{"formula": "Sc₄PSe₂", "sg": "Cmcm, #63", "xc": "ML-DFT (r2SCAN)", "incompressibility [GPa]": 87}